Learned estimates of DFT results for materials that may not exist (not calculations)

When trigonal Pb2PtO4 [P3, no. 143] (temperature: 300) is calculated with ML-DFT (r2SCAN), the mean κ_lat at room temperature with no phonon–isotope scattering (r2SCAN phonon BTE) is 1.47 W/(m K).
We ran ML-r2SCAN+rVV10 on amorphous Ga64Sn17W14Si5 oxide (remark: a learned potential made the glass) and found that its material density is 5.56 g cm⁻³.
We ran ML-DFT (r2SCAN) on tellurium aluminum hafnium oxide glass (Te0.58Al0.3Hf0.12O1.85) (remark: a learned potential made the glass) and found that its DC dielectric constant is 14.3.
When a bcc Cs (110)/orthorhombic AlTaO4 (010) Schottky contact is calculated with ML-r2SCAN+rVV10 with HSE06 band edges (remark: this method failed a lab check), the Schottky barrier to the conduction band is 0.46 eV.
When the (10-11) surface of SrMnN2 [P-6m2] is calculated with ML-DFT (r2SCAN), the work function is 2.50 eV.
We ran ML-DFT (r2SCAN) on amorphous Sb23Ge16Se49Ga12 (remark: a learned potential made the glass) and found that its DC dielectric constant is 21.8.
When Li5InSe4 [Pmmn] is calculated with ML-r2SCAN and r2SCAN+rVV10, the ion-clamped dielectric constant is 4.41.
We ran ML-hybrid DFT (HSE06) on MnZrSe3 [Ama2] and found that its predicted band gap Eg is 1.14 eV.
We ran ML-DFT (r2SCAN) on tetragonal MgCdNiSn [P4/mmm, no. 123] and found that its predicted band gap Eg is 0.00 eV.
We ran ML-r2SCAN with HSE06's shift on Zr-doped SiO2 glass (22 cation % Zr) (remark: a learned potential made the glass; this method failed a lab check) and found that its predicted Tauc band gap is 6.00 eV.
We ran ML-r2SCAN with HSE06 band edges on Mg2Au on InGaP2(110) (remark: this method failed a lab check) and found that its Schottky barrier to the conduction band is 0.86 eV.
We ran ML-r2SCAN+U on the (100) surface of Ba2FeNbO6 [Fm-3m] and found that its ionization energy is 4.09 eV.